Estimates for ideal, clean interfaces

ML-estimated r²SCAN+rVV10 predicts that YGa₂(101̄1) on a cubic LaAlO₃(110) substrate (remark: this method failed a lab check: work of separation) has a separation work of 1.71 J/m².
ML-estimated r²SCAN+rVV10 predicts that Fd-3m HfMo2(100) on Fm-3m YH2(110) has a separation work of 3.1 J/m².
ML-estimated r²SCAN+rVV10 gives In(101) on a Cs₂HgO₂(101) substrate (remark: this method failed a lab check: work of separation) a separation work of 0.53 J/m².
ML-estimated r²SCAN+rVV10 predicts that ZrTe₃(001) on a Ba₂ZrO₄(001) substrate (remark: this method failed a lab check: work of separation) has a separation work of 0.43 J/m².